{"formula": "tetragonal lanthanum niobate", "xc": "ML-r²SCAN", "remark": "without LO-TO splitting", "highest zone-center phonon [cm-1]": 811}
{"formula": "Ba₃Gd₂MoO₉ (barium gadolinium molybdenum oxide)", "sg": "#164", "xc": "ML-r²SCAN", "remark": "without LO-TO splitting", "highest zone-center phonon [cm-1]": 798}
{"formula": "Sc₄SbSe₂", "sg": "#14", "xc": "ML-r²SCAN", "remark": "without LO-TO splitting", "highest zone-center phonon [cm-1]": 275}
{"formula": "K2Te3O7", "sg": "P-1", "xc": "ML-r²SCAN", "remark": "without LO-TO splitting", "highest zone-center phonon [cm-1]": 795}
{"formula": "Hg(PF₆)I", "sg": "#1", "xc": "ML-r2SCAN+rVV10", "remark": "without LO-TO splitting", "highest zone-center phonon [cm-1]": 912}
{"formula": "ScSbSe3", "sg": "R3m", "xc": "ML-r2SCAN+rVV10", "remark": "without LO-TO splitting", "highest zone-center phonon [cm-1]": 268}
{"formula": "Mn₄SnTe₈ (manganese tin telluride)", "sg": "#166", "xc": "ML-r2SCAN+rVV10", "remark": "without LO-TO splitting", "highest zone-center phonon [cm-1]": 196}
{"formula": "KHf₂N₃ (potassium hafnium nitride)", "sg": "#194", "xc": "ML-r²SCAN", "remark": "without LO-TO splitting", "highest zone-center phonon [cm-1]": 697}
{"formula": "GeSe", "sg": "Pnma", "xc": "ML-r²SCAN", "remark": "without LO-TO splitting", "highest zone-center phonon [cm-1]": 238}
{"formula": "VTeO₄Cl", "sg": "#4", "xc": "ML-r2SCAN0", "remark": "without LO-TO splitting", "highest zone-center phonon [cm-1]": 996}
{"formula": "Ca5Al2As6", "sg": "Pbam", "xc": "ML-r²SCAN", "remark": "without LO-TO splitting", "highest zone-center phonon [cm-1]": 362}
{"formula": "sodium oxalate", "sg": "#150", "xc": "ML-r²SCAN", "remark": "without LO-TO splitting", "highest zone-center phonon [cm-1]": 1659}